Values estimated by a neural network for real and hypothetical materials (not calculations):

crystal	space group	theory	cohesive energy E_c [eV/atom]
BaScIn5Hf(BO3)8	R3	ML-r2SCAN	6.17
Y4Ga12Cu18SnAu3	Cmc2_1	ML-r2SCAN	3.87
MnIr5Ga4	P4/mmm	ML-r2SCAN	5.48
LiBe6InO8	Imm2	ML-r2SCAN+rVV10	5.83
Pd5As4	P-3m1	ML-r2SCAN	3.84
Li3Fe11	Cm	ML-r2SCAN+rVV10	3.98
V4Pb	P2_1/c	ML-r2SCAN	4.28
BeCrIr2	P4/mmm	ML-r2SCAN	5.78
MnPt4Al3	C2/m	ML-r2SCAN	5.51
C16H20CuMo6N6S22	P-1	ML-r2SCAN+rVV10	4.54
RbKBeCl4	P2_1/m	ML-r2SCAN+rVV10	3.68
CsK2Ca2Cl7	P21/c	ML-r2SCAN+rVV10	3.93
Tl4BaSe7	P42_12	ML-r2SCAN+rVV10	3.16
YCu4Fe8	I4/mmm	ML-r2SCAN	4.32
Pt5AgGa2	Cmmm	ML-r2SCAN	5.04
Nb2PtGa	P2_1/m	ML-r2SCAN	5.87
LuPd4B4	P4_2/nmc	ML-r2SCAN	5.40
Na8Lu3ScO10	Cmmm	ML-r2SCAN	5.08
Ti2VTe5	I4mm	ML-r2SCAN+rVV10	4.13
ordered NaBr0.2I0.8	I4/mmm	ML-r2SCAN+rVV10	2.82
ZnCrSnSe4	R-3m	ML-r2SCAN	3.24
NaLi2Mg6Ga3O12	P1	ML-r2SCAN+rVV10	4.97
RbMg2As2	I4/mmm	ML-r2SCAN	2.70
K2BaSi2S4	C2/m	ML-r2SCAN+rVV10	4.19
Ti3InAg8Pd27Au9	Pmmm	ML-r2SCAN	4.03
BaMg2SnSi	Cm	ML-r2SCAN	3.09
MgHfZrN3	C2/m	ML-r2SCAN	6.42
CaAu8Al4	I4/mmm	ML-r2SCAN	3.81
SrCoMnN2	P-1	ML-r2SCAN	4.36
IrTeSe	P3m1	ML-r2SCAN+rVV10	4.56
Pd5PtGaSi2	P2_12_12_1	ML-r2SCAN	4.92
TaFeZnC	P-3m1	ML-r2SCAN	5.59